ML-r2SCAN+rVV10 gives cubic MgSe(100)/InSe(0001) (P6̄m2) a shortest interatomic distance across the interface of 3.5 Å.
ML-r2SCAN+rVV10 gives monoclinic Ga₂Se₃(010)/rhombohedral AlF₃(011̄2) a shortest interatomic distance across the interface of 1.9 Å.
ML-r2SCAN+rVV10 gives tetragonal MgGeP₂(110)/trigonal MgAl₂C₂(101̄1) a shortest interatomic distance across the interface of 2.0 Å.
ML-r2SCAN+rVV10 predicts that Fm-3m Pt(100) on P-3m1 BaMg2As2(10-11) has a shortest interatomic distance across the interface of 2.5 Å.
ML-r2SCAN+rVV10 predicts that cubic CsF(100)/cubic BN(110) has a shortest interatomic distance across the interface of 2.6 Å.
ML-r2SCAN+rVV10 predicts that cubic Na(110)/tetragonal GeO₂(100) has a shortest interatomic distance across the interface of 2.2 Å.
ML-r2SCAN+rVV10 predicts that Cmcm HfSi2(021) on Pca21 ZrO2(100) has a shortest interatomic distance across the interface of 1.7 Å.
ML-r2SCAN+rVV10 gives cubic ZnGa₂O₄(111)/tetragonal CuInSe₂(103) a shortest interatomic distance across the interface of 2.1 Å.
ML-r2SCAN+rVV10 predicts that orthorhombic KAuO₂(011)/rhombohedral GeTe(112̄0), lattice match 2 has a shortest interatomic distance across the interface of 1.9 Å.
ML-r2SCAN+rVV10 predicts that cubic TlCl(110)/tetragonal Th₂N₂Te(103) has a shortest interatomic distance across the interface of 2.6 Å.
ML-r2SCAN+rVV10 gives tetragonal YVO₄(100)/tetragonal BaTiO₃(100) a shortest interatomic distance across the interface of 2.0 Å.
ML-r2SCAN+rVV10 gives orthorhombic ZnSb(010)/cubic SrO(100) a shortest interatomic distance across the interface of 1.9 Å.
ML-r2SCAN+rVV10 gives rhombohedral GeSb₂Te₄(0001)/orthorhombic Te₂SO₇(010) a shortest interatomic distance across the interface of 3.3 Å.
ML-r2SCAN+rVV10 gives rhombohedral CdCN₂(011̄2)/tetragonal In₂S₃(001) a shortest interatomic distance across the interface of 2.3 Å.
ML-r2SCAN+rVV10 gives cubic GeTe(110)/tetragonal CdZnTe₂(112) [zincblende (110)] a shortest interatomic distance across the interface of 2.8 Å.
ML-r2SCAN+rVV10 gives orthorhombic Ca₃VN₃(001)/BiH₃(112̄0) (R3̄c) a shortest interatomic distance across the interface of 2.1 Å.
ML-r2SCAN+rVV10 predicts that hexagonal BaAgP(0001)/cubic ZrO₂(110) has a shortest interatomic distance across the interface of 2.6 Å.
ML-r2SCAN+rVV10 gives hexagonal Si₃N₄(101̄0)/orthorhombic PbZrO₃(100) a shortest interatomic distance across the interface of 1.6 Å.
ML-r2SCAN+rVV10 predicts that P63mc CdSe(10-10) on R32 Ni3Se2(10-11) has a shortest interatomic distance across the interface of 2.5 Å.
ML-r2SCAN+rVV10 predicts that cubic TaN(100)/tetragonal CaGeN₂(110) has a shortest interatomic distance across the interface of 2.0 Å.
ML-r2SCAN+rVV10 predicts that tetragonal CoF₂(100)/rhombohedral BaSnF₆(112̄0) has a shortest interatomic distance across the interface of 2.0 Å.
ML-r2SCAN+rVV10 gives tetragonal HfSiS(001)/tetragonal In(001) a shortest interatomic distance across the interface of 3.0 Å.
ML-r2SCAN+rVV10 gives hexagonal Ta₂AlC(0001)/cubic SrTe(100) a shortest interatomic distance across the interface of 2.9 Å.
ML-r2SCAN+rVV10 gives hexagonal Pd₂Si(0001)/hexagonal Zn(0001) a shortest interatomic distance across the interface of 2.5 Å.
ML-r2SCAN+rVV10 gives cubic C(110)/cubic SrF₂(110) a shortest interatomic distance across the interface of 2.9 Å.
ML-r2SCAN+rVV10 gives cubic PbSe(110)/tetragonal CuGaS₂(110), lattice match 2 a shortest interatomic distance across the interface of 2.4 Å.
ML-r2SCAN+rVV10 gives tetragonal Mo₂N(001)/rhombohedral Ba₃W₂O₉(112̄3) a shortest interatomic distance across the interface of 2.1 Å.
ML-r2SCAN+rVV10 gives Fm-3m Ca(111) on P42/ncm AuBr(001) a shortest interatomic distance across the interface of 2.7 Å.
ML-r2SCAN+rVV10 predicts that I4/mmm MoSi2(110) on R-3 BaSnF6(11-20) has a shortest interatomic distance across the interface of 1.9 Å.
ML-r2SCAN+rVV10 predicts that tetragonal HfSiO₄(110)/tetragonal BaWO₄(001) has a shortest interatomic distance across the interface of 2.1 Å.
ML-r2SCAN+rVV10 predicts that hexagonal CdS(101̄0)/trigonal SnS₂(0001) has a shortest interatomic distance across the interface of 3.0 Å.
ML-r2SCAN+rVV10 gives hexagonal ThNi₂(101̄0)/tetragonal MgF₂(100) a shortest interatomic distance across the interface of 2.2 Å.